Learned estimates of DFT results for known or invented materials.

Task: estimate the ML-r2SCAN+U result for paired Fe-on-Hf and Hf-on-Fe antisites in F6FeHf (space group No. 71) (charge: 0).
Answer: formation energy of a close antisite pair 1.75 eV

Task: estimate the ML-r2SCAN+rVV10 with HSE06 band edges result for the Re(10-10)/ZrSe2 monolayer contact (remark: this method failed a lab check).
Answer: barrier height Φ_Bn 0.43 eV

Q: What does ML-r2SCAN give for BiMg3O5 (space group No. 194)?
A: The estimated energy gap is 0.00 eV.

Task: estimate the ML-r2SCAN result for sodium orthogermanate (space group No. 2).
Answer: conduction-band effective mass 0.44 m_0

Q: What does ML-r2SCAN give for a largely disordered Mo3Sn gate electrode on a-Al2O3 (remark: a learned potential made the glass; this method failed a lab check)?
A: The gate electrode EWF is 4.20 eV.

Task: estimate the ML-r2SCAN with HSE06's shift result for melt-quenched amorphous silicon potassium magnesium oxide (K/(Si+K+Mg) = 0.33, Mg/(Si+K+Mg) = 0.18) (remark: a learned potential made the glass; this method failed a lab check).
Answer: estimated Tauc optical gap 5.65 eV

Q: What does ML-r2SCAN with HSE06 band edges give for F_S in zinc thioaluminate (space group No. 227) (under the most favorable growth conditions for the defect) (remark: further charges may be stable)?
A: The formation energy (E_F = E_g/2) is 0.69 eV.

Q: What does an ML model of a dielectric-dependent hybrid+SOC give for β-Al0.25Ga1.75O3/β-In0.5Ga1.5O3, coherently strained to (−201)-oriented β-Ga2O3 (remark: this method failed a lab check)?
A: The band offset CBM(β-In0.5Ga1.5O3) − CBM(β-Al0.25Ga1.75O3) is -0.35 eV.

Task: estimate the ML-r2SCAN result for Au2Pt5V (space group No. 139).
Answer: rigidity modulus 63 GPa

Q: What does ML-r2SCAN+rVV10 with HSE06 band edges give for CuAlO2(01−12) (delafossite type) with a Pd(001) overlayer?
A: The barrier height Φ_Bn is 2.07 eV.

Task: estimate the ML-r2SCAN result for As2Au4La(0 4 1) (space group No. 65).
Answer: surface formation energy 0.57 J/m²

Q: What does an ML model of the study of a defect (r2SCAN+rVV10, against HSE06's band edges) give for H_i in CdHg2Te3 (space group No. 9) (remark: further charges may be stable)?
A: The energy of formation of the defect with the Fermi energy at the gap centre, in the growth limit that favours it is 1.34 eV.

Task: estimate the ML-r2SCAN result for AuS2Ta (space group No. 187).
Answer: estimated energy gap 0.00 eV

Task: estimate the ML-r2SCAN result for As2BaCuO7 (space group No. 2) (T = 300 K).
Answer: isotopically pure lattice thermal conductivity 1.98 W m-1 K-1

Q: What does ML-r2SCAN give for the (111) surface of Mg4Zn4Ag2Pd (space group C2/m)?
A: The surface formation energy is 1.00 J/m².

Task: estimate the ML-HSE06+D3 result for Ge5S8Te2 (space group No. 82).
Answer: estimated energy gap 2.60 eV